Estimates, from a fitted model

# ML-estimated elastic constant C12 [GPa]; ML-estimated mean atomic volume [Å³]; ML-estimated tensile modulus [GPa]
EuMg2Au4F19, 14 14.52 36.4
YRu6P4, 150 14.03 284
Si0.95Ge0.05Rh3, 190 13.30 249
K2SBr6, 13 30.6 19.8
Co0.98Mn0.02O2H2, 57 8.03 79
SrLiP3, 27 20.5 77
NiGa3, 58 15.43 139
Ta0.05Mo0.95, 160 15.58 331
P63/mmc Er0.43Gd0.57, 26 31.8 60
SnC, 100 15.80 226
PdFeB, 150 10.70 195
LuB2Fe2C, 140 10.57 227
Au2Ge, 100 17.47 64
Al10Te14O, 13 31.4 34.9
CaF12LiSc3, 51 12.20 93
Mo3Sb6.6Te0.4, 74 22.2 152
Fm-3m Ag0.95Au0.05, 90 17.06 88
CsMgH3, 13 17.46 40.0
Cu3AgTeO4, 41 13.92 44.3
AlZn2, 54 15.51 100
Cr0.1Ho0.9, 27 29.5 57
P63/mmc Re0.91W0.09, 260 14.74 444
LiDyGa, 26 21.2 74
LaAl0.85In0.15O3, 140 11.31 247
SnHg3, 41 24.3 15.3
YBe5, 33 11.65 203
Fe0.11Ni0.89, 140 11.02 224
Cd0.95Ca0.05O, 100 13.27 119
La0.74Y0.26, 22 35.8 39.9
K2SnF6, 20 15.23 34.3
K0.4Na0.6Ge4O8, 58 13.09 100
SrLiF3, 42 11.68 111